Estimates for ideal, clean interfaces

| crystal | functional | remark | work of separation per unit area [J m⁻²] |
|---|---|---|---|
| Pnma PtSi(011) on P63/mmc Pt2B(10-10) | ML-r2SCAN+rVV10 | - | 2.71 |
| ε-GaSe (0001) with a Li<sub>2</sub>CeP<sub>2</sub> (0001) overlayer | ML-r2SCAN+rVV10 | - | 0.26 |
| P63/mmc WS2(0001) on P4/nmm PrOCl(001) | ML-r2SCAN+rVV10 | - | 0.23 |
| AuSn<sub>4</sub> (010) with a RuAl (100) overlayer | ML-r2SCAN+rVV10 | - | 4.06 |
| RbHoS<sub>2</sub> (11-20) with a KErTe<sub>2</sub> (0001) overlayer | ML-r2SCAN+rVV10 | - | 0.36 |
| In (110) with a ZrRh<sub>3</sub> (100) overlayer | ML-r2SCAN+rVV10 | - | 3.51 |
| YCuO<sub>2</sub> (10-10) with an Au (111) overlayer | ML-r2SCAN+rVV10 | this method failed a lab check: work of separation | 1.03 |
| CsS (011) with a Sm<sub>2</sub>O<sub>2</sub>S (01-11) overlayer | ML-r2SCAN+rVV10 | - | 0.32 |
| YTaO<sub>4</sub> (001) with an YPt<sub>2</sub> (110) overlayer | ML-r2SCAN+rVV10 | this method failed a lab check: work of separation | 1.49 |
| ZrPtGe (100) with a ZrTe (11-20) overlayer | ML-r2SCAN+rVV10 | - | 2.16 |
| BaTiF<sub>6</sub> (10-10) with an Y<sub>2</sub>BiO<sub>2</sub> (101) overlayer | ML-r2SCAN+rVV10 | this method failed a lab check: work of separation | 1.11 |
| La<sub>2</sub>O<sub>2</sub>Se (0001) with a CaMg<sub>2</sub>N<sub>2</sub> (0001) overlayer | ML-r2SCAN+rVV10 | - | 0.71 |